# Values estimated by a neural network for materials that may not exist

an ML model of a dielectric-dependent hybrid + SOC gives the BaZr<sub>0.25</sub>Ge<sub>0.75</sub>O<sub>3</sub>–PbHf<sub>0.25</sub>Ti<sub>0.75</sub>O<sub>3</sub> heterointerface, coherently strained to (001)-oriented SrTiO<sub>3</sub> (remark: this method failed a lab check) a conduction band step from BaZr<sub>0.25</sub>Ge<sub>0.75</sub>O<sub>3</sub> to PbHf<sub>0.25</sub>Ti<sub>0.75</sub>O<sub>3</sub> of -0.43 eV.
an ML model of a dielectric-dependent hybrid + SOC predicts that KTaO3/NaNbO3 on Sr0.5Pb0.5SnO3(001) (remark: this method failed a lab check) has a conduction band step from KTaO<sub>3</sub> to NaNbO<sub>3</sub> of -0.42 eV.